According to ML-r²SCAN, dilead oxycarbonate (Pb$_2$O(CO$_3$)) in No. 19 (remark: without LO-TO splitting) has a top zone-centre optical mode of 1458 1/cm.

According to ML-r²SCAN+rVV10, Cs3ScBr6 in R-3c (remark: without LO-TO splitting) has a top zone-centre optical mode of 252 1/cm.

At the ML-HSE06 level, Sr9Y2O12 in C2/m (remark: without LO-TO splitting) shows a top zone-centre optical mode of 501 1/cm.

At the ML-r²SCAN level, AlCr$_4$Te$_8$ in No. 216 (remark: without LO-TO splitting) shows a top zone-centre optical mode of 285 1/cm.

According to ML-r²SCAN+U, CoCs$_2$F$_6$K in No. 71 (remark: without LO-TO splitting) has a top zone-centre optical mode of 512 1/cm.

At the ML-r²SCAN level, As$_3$Sr$_2$Zn$_2$ in No. 12 (remark: without LO-TO splitting) shows a top zone-centre optical mode of 239 1/cm.

According to ML-r²SCAN, AlO$_4$PrSr in No. 107 (remark: without LO-TO splitting) has a top zone-centre optical mode of 666 1/cm.

At the ML-r²SCAN level, BaAl2O4 in R-3 (remark: without LO-TO splitting) shows a top zone-centre optical mode of 938 1/cm.

At the ML-r²SCAN level, La$_{12}$O$_{20}$Ti in No. 197 (remark: without LO-TO splitting) shows a top zone-centre optical mode of 664 1/cm.

At the ML-HSEsol level, Tc$_2$GaAlGe$_2$ in #5 (remark: without LO-TO splitting) shows a top zone-centre optical mode of 396 1/cm.

At the ML-r²SCAN+rVV10 level, RbNa2Li9Si12O30 in C2/m (remark: without LO-TO splitting) shows a top zone-centre optical mode of 1206 1/cm.

At the ML-r²SCAN level, Cs$_2$IrP$_3$PbTe$_2$ in No. 7 (remark: without LO-TO splitting) shows a top zone-centre optical mode of 503 1/cm.

According to ML-r²SCAN, scheelite-type rubidium periodate (remark: without LO-TO splitting) has a top zone-centre optical mode of 865 1/cm.

At the ML-r²SCAN level, CdZn3Be4Se8 in Pbca (remark: without LO-TO splitting) shows a top zone-centre optical mode of 542 1/cm.

According to ML-r²SCAN, Na8Ti4TeMo3O24 in P-1 (remark: without LO-TO splitting) has a top zone-centre optical mode of 916 1/cm.

According to ML-r²SCAN, Be$_3$CO$_9$Si$_2$ in No. 150 (remark: without LO-TO splitting) has a top zone-centre optical mode of 1467 1/cm.

At the ML-r²SCANh level, BaK$_2$O$_2$ in No. 166 (remark: without LO-TO splitting) shows a top zone-centre optical mode of 321 1/cm.

At the ML-r²SCAN level, N$_2$ScTi$_2$ in No. 166 (remark: without LO-TO splitting) shows a top zone-centre optical mode of 584 1/cm.

According to ML-r²SCAN, Co$_2$HgSe$_4$ in No. 227 (remark: without LO-TO splitting) has a top zone-centre optical mode of 290 1/cm.

According to ML-r²SCANh, GdNbO4 in I41/amd (remark: without LO-TO splitting) has a top zone-centre optical mode of 890 1/cm.

According to ML-r²SCAN, NiPt$_2$Ru in No. 47 (remark: without LO-TO splitting) has a top zone-centre optical mode of 231 1/cm.

According to ML-r²SCAN+rVV10, AgBr$_3$Rb$_2$ in No. 62 (remark: without LO-TO splitting) has a top zone-centre optical mode of 149 1/cm.

At the ML-r²SCAN level, Ag$_5$Al$_{11}$BaLa$_8$ in No. 140 (remark: without LO-TO splitting) shows a top zone-centre optical mode of 302 1/cm.

At the ML-r²SCAN level, GeK$_2$O$_6$Te in No. 146 (remark: without LO-TO splitting) shows a top zone-centre optical mode of 701 1/cm.